Machine-learning estimates, not calculations

## α-Al2O3 (space group R-3c), complex of Hf at a site normally held by Al and one Fe atom in place of a host Al atom at nearest-neighbour separation
ML-HSE06 results
binding energy (positive if they attract) (between neutral defects): 3.53 eV

## HfSiO4 (space group I41/amd), complex of F on the O site and a Ni atom at an interstitial site
estimated HSE06 results
equilibrium binding energy at the conduction band's bottom: 0.28 eV

## zinc-blende GaAs, C on Ga's site next to Ni on Ga's site
estimated HSE06 results
energy lowering upon pairing, C_Ga(+1) + Ni_Ga(-1) → C_Ga–Ni_Ga(0): 0.37 eV

## c-Si, extra Be atom between lattice sites with the Li_i defect as its nearest neighbour
ML-estimated HSE06 results
binding energy of the neutral pair: 0.45 eV